ML estimates for materials that may not exist (not first-principles results)

ML-DFT (r2SCAN) predicts that tetragonal ordered GaSb$_{0.5}$P$_{0.5}$ [P$\bar{4}$m2, tetragonal] has an electronic permittivity by r2SCAN of 12.5.
ML-hybrid DFT (HSE06) gives HgMg2Se3 [Cmc21] an electronic permittivity of 5.30.
ML-DFT (r2SCAN) predicts that tetragonal Si$_{3}$N$_{4}$ [I$\bar{4}$2m, tetragonal] has an electronic permittivity by r2SCAN of 4.26.
ML-DFT (r2SCAN) gives BiTaO4 [C2/c] an electronic permittivity by r2SCAN of 5.72.
ML-hybrid DFT (HSE06) predicts that InGa3As2P2 [Cm] has an electronic permittivity of 9.9.
ML-hybrid DFT (HSE06) gives orthorhombic Sr$_{2}$ScTaN$_{4}$ [Pmn2$_{1}$, orthorhombic] an electronic permittivity of 4.98.
ML-r2SCAN and r2SCAN+rVV10 predicts that rhombohedral ordered Ba$_{0.5}$Ca$_{0.5}$Te$_{0.5}$Se$_{0.5}$ [R3m, rhombohedral] has an electronic permittivity of 5.40.
ML-DFT (r2SCAN) predicts that monoclinic Ba$_{2}$ScSbO$_{6}$ [C2/m, monoclinic] has an electronic permittivity of 4.15.
ML-hybrid DFT (HSE06) gives triclinic Rb$_{6}$CuZr$_{2}$O$_{8}$ [P$\bar{1}$, triclinic] an electronic permittivity of 2.88.
ML-hybrid DFT (HSE06) gives monoclinic La$_{2}$AgS$_{4}$ [P2$_{1}$/c, monoclinic] an electronic permittivity of 6.68.
ML-hybrid DFT (HSE06) predicts that tetragonal VSb(BiS$_{4}$)$_{2}$ [P4$_{1}$2$_{1}$2, tetragonal] has an electronic permittivity of 10.6.
ML-DFT (r2SCAN) gives hexagonal BaCd$_{2}$Y$_{6}$O$_{12}$ [P$\bar{6}$, hexagonal] an electronic permittivity of 4.22.
ML-DFT (r2SCAN) gives orthorhombic Ga$_{2}$ZrO$_{5}$ [Cmcm, orthorhombic] an electronic permittivity of 3.94.
ML-HSEsol gives monoclinic RaCu$_{2}$ThS$_{4}$ [P2$_{1}$, monoclinic] an electronic permittivity of 6.12.
ML-hybrid DFT (HSE06) predicts that orthorhombic Ag$_{2}$BiGeO$_{5}$ [Pbca, orthorhombic] has an electronic permittivity of 5.63.
ML-DFT (r2SCAN) gives tetragonal Ca$_{2}$Ag$_{2}$SOF$_{2}$ [P4/nmm, tetragonal] an electronic permittivity by r2SCAN of 4.67.
ML-HSE06, on the structure from r2SCAN predicts that monoclinic SrTi(AsO$_{4}$)$_{2}$ [C2/m, monoclinic] has an electronic permittivity in HSE06 of 3.32.
ML-hybrid DFT (HSE06) gives monoclinic Zn$_{3}$Te$_{2}$O [Cc, monoclinic] an electronic permittivity of 6.98.
ML-HSE06, on the structure from r2SCAN predicts that Hf3ON3Cl [R-3m] has an electronic permittivity in HSE06 of 5.05.
ML-r2SCAN and r2SCAN+rVV10 gives triclinic SrAs$_{2}$F$_{12}$ [P$\bar{1}$, triclinic] an electronic permittivity of 2.09.
ML-r2SCAN and r2SCAN+rVV10 gives orthorhombic BaCa$_{2}$Se$_{3}$ [Immm, orthorhombic] an electronic permittivity of 5.02.
ML-DFT (r2SCAN) predicts that Y(SeO3)F [P21/c] has an electronic permittivity of 3.37.
ML-HSE06, on the structure from r2SCAN predicts that orthorhombic La$_{3}$ZrFeCuO$_{9}$ [Pnma, orthorhombic] has an electronic permittivity in HSE06 of 4.75.
ML-DFT (r2SCAN) gives tetragonal LiZnCdInSe$_{4}$ [I$\bar{4}$, tetragonal] an electronic permittivity by r2SCAN of 5.95.